Estimated by a model fitted to DFT

Q: What does surrogate r2SCAN+rVV10 give for a B2 TbMg(111)/trigonal Ti6O(0001) junction?
A: The work of separation (WoS) is 2.94 J/m².

Task: estimate the surrogate r2SCAN+rVV10 result for a tetragonal MoO2(100)/hexagonal Pd2Ge(10-10) junction.
Answer: work of separation (WoS) 1.09 J/m²

Task: estimate the surrogate r2SCAN+rVV10 result for P63/mmc Ru2B3(10-10) on Im-3m Na(100).
Answer: work of separation (WoS) 1.62 J/m²

Q: What does surrogate r2SCAN+rVV10 give for P63/mcm Nb5N6(10-10) on C2/c BiVO4(010) (remark: this method failed a lab check: work of separation)?
A: The work of separation (WoS) is 2.84 J/m².

Task: estimate the surrogate r2SCAN+rVV10 result for a cubic TiW(100) [bcc (100)]/trigonal Ni2In3(0001) junction.
Answer: work of separation (WoS) 2.97 J/m²

Task: estimate the surrogate r2SCAN+rVV10 result for a bcc Cs(110)/orthorhombic BaH2(001) junction (remark: this method failed a lab check: work of separation).
Answer: work of separation (WoS) 0.26 J/m²

Q: What does surrogate r2SCAN+rVV10 give for a hexagonal NbN(10-10)/hexagonal Mg(0001) junction?
A: The work of separation (WoS) is 1.91 J/m².

Task: estimate the surrogate r2SCAN+rVV10 result for Fm-3m TiC(100) on C2/m CoGe(100).
Answer: work of separation (WoS) 2.35 J/m²

Q: What does surrogate r2SCAN+rVV10 give for a bcc W(110)/tetragonal V5Si3(100) junction?
A: The work of separation (WoS) is 5.05 J/m².

Task: estimate the surrogate r2SCAN+rVV10 result for a hexagonal Ta3AlC2(0001)/monoclinic BaBiO3(001) junction (remark: this method failed a lab check: work of separation).
Answer: work of separation (WoS) 2.37 J/m²

Q: What does surrogate r2SCAN+rVV10 give for a chalcopyrite CuInTe2(110)/half-Heusler LiAlGe(110) junction?
A: The work of separation (WoS) is 1.37 J/m².

Task: estimate the surrogate r2SCAN+rVV10 result for a rhombohedral BaSiF6(10-10)/ferroelectric orthorhombic ZrO2(100) junction.
Answer: work of separation (WoS) 0.59 J/m²

Q: What does surrogate r2SCAN+rVV10 give for a tetragonal AgInS2(101)/cubic CdSe(100) junction?
A: The work of separation (WoS) is 0.56 J/m².

Task: estimate the surrogate r2SCAN+rVV10 result for the interface between Ir(001) and Si3N4(10−10) (α-silicon nitride type) (remark: this method failed its lab check).
Answer: interfacial cleavage energy 3.17 J/m²

Task: estimate the surrogate r2SCAN+rVV10 result for an orthorhombic BaPd(010)/tetragonal CrO2(101) junction.
Answer: work of separation (WoS) 2.28 J/m²

Task: estimate the surrogate r2SCAN+rVV10 result for a tetragonal MoSi2(101)/orthorhombic SrCaGe(101) junction (remark: this method failed a lab check: work of separation).
Answer: work of separation (WoS) 1.89 J/m²

Q: What does surrogate r2SCAN+rVV10 give for a perovskite GdGaO3(001)/cubic Cu3TaSe4(110) junction?
A: The work of separation (WoS) is 0.99 J/m².

Q: What does surrogate r2SCAN+rVV10 give for a tetragonal FePt(101)/hexagonal WB2(0001) junction?
A: The work of separation (WoS) is 4.94 J/m².

Task: estimate the surrogate r2SCAN+rVV10 result for a tetragonal Ir3Si(101)/cubic Ir(111) junction.
Answer: work of separation (WoS) 5.21 J/m²

Task: estimate the surrogate r2SCAN+rVV10 result for a bcc Nb(111)/trigonal ZrS2(0001) junction (remark: this method failed a lab check: work of separation).
Answer: work of separation (WoS) 2.35 J/m²

Q: What does surrogate r2SCAN+rVV10 give for the interface between Pt3Sn(111) and orthorhombic perovskite-structured LaGaO3(120) (remark: this method failed a lab check: a work of adhesion's change between two substrates)?
A: The interfacial cleavage energy is 1.31 J/m².

Q: What does surrogate r2SCAN+rVV10 give for an orthorhombic IrSi(101)/rhombohedral NaNO3(0001) junction (remark: this method failed a lab check: work of separation)?
A: The work of separation (WoS) is 1.57 J/m².

Task: estimate the surrogate r2SCAN+rVV10 result for a hexagonal Pt2B(10-10)/Heusler Co2MnSn(110) junction.
Answer: work of separation (WoS) 3.46 J/m²

Task: estimate the surrogate r2SCAN+rVV10 result for a trirutile MgTa2O6(100)/cubic NaBr(100) junction.
Answer: work of separation (WoS) 0.33 J/m²

Task: estimate the surrogate r2SCAN+rVV10 result for a fcc Au(100)/α2-Ti3Al(0001) junction.
Answer: work of separation (WoS) 3.96 J/m²

Q: What does surrogate r2SCAN+rVV10 give for an orthorhombic LaOS(111)/β-PbF2(111) junction?
A: The work of separation (WoS) is 0.66 J/m².

Task: estimate the surrogate r2SCAN+rVV10 result for a TaN(11-20) (P-62m)/body-centered tetragonal In(001) junction.
Answer: work of separation (WoS) 1.15 J/m²

Task: estimate the surrogate r2SCAN+rVV10 result for a trigonal SrSb2O6(10-12)/scheelite CaWO4(001) junction.
Answer: work of separation (WoS) 1 J/m²

Q: What does surrogate r2SCAN+rVV10 give for Fm-3m Rh(110) on Fm-3m PbTe(111) (remark: this method failed a lab check: work of separation)?
A: The work of separation (WoS) is 2.05 J/m².

Q: What does surrogate r2SCAN+rVV10 give for a fcc Pt(111)/pyroxene-type BiGaO3(100) junction (remark: this method failed a lab check: work of separation)?
A: The work of separation (WoS) is 1.49 J/m².

Task: estimate the surrogate r2SCAN+rVV10 result for a cubic MgAg(110)/bcc Mo(110) junction.
Answer: work of separation (WoS) 2.96 J/m²

Q: What does surrogate r2SCAN+rVV10 give for a rhombohedral InSe(0001)/cubic BeS(111)B junction?
A: The work of separation (WoS) is 0.38 J/m².